Estimates for ideal, clean interfaces

When a Ti6Ge5(110)/Mg4Nb2O9(0001) junction is calculated with ML-r2SCAN+rVV10 (remark: this method failed a lab check: work of separation), the work of separation is 0.86 J/m². We ran ML-r2SCAN+rVV10 on an YH2(111)/Fe2O3(01-12) junction (remark: this method failed a lab check: work of separation) and found that its work of separation is 1.79 J/m². When Re(0001) on B-ended HfB2(0001) (aluminium diboride structure) is calculated with ML-r2SCAN+rVV10 (remark: this method has passed no lab check, and failed one on pairs that react), the work of separation is 5.62 J/m². We ran ML-r2SCAN+rVV10 on a TiRe(100)/SrPd2(100) junction and found that its work of separation is 3.21 J/m².